Crystal & Symmetry & Functional & Reflectivity for light of wavelength 550 nm [%] \\
\hline
Ba$_6$IrCu & P$\bar{6}$2m, hexagonal & ML-r2SCAN & 45.0 \\